# Machine-learning estimates for real and hypothetical materials

We ran ML-r²SCAN on Ba₂MgGe₂O₇ in P-42₁m, #113 (remark: without LO-TO splitting) and found that its highest zone-center phonon frequency is 830 cm-1. We ran ML-HSE06+SOC on the junction between Hg₀.₃₁₂₅Cd₀.₆₈₇₅S and GaSb grown on InP(001) (remark: this method failed a lab check) and found that its electron barrier from the first layer into the second is 1.04 eV. When a-Te₀.₄S₀.₃₅As₀.₂₅ is calculated with ML-r2SCAN+rVV10 (remark: a learned potential made the glass), the density is 4.43 g/cm³. When a stack with a mixed oxide of barium (75%) and indium (25%) between amorphous SiO₂ and amorphous HfO₂ is calculated with ML-r²SCAN (remark: a learned potential made the glass; this method failed a lab check; the HfO2 is largely crystalline), the threshold shift is -1.149 V.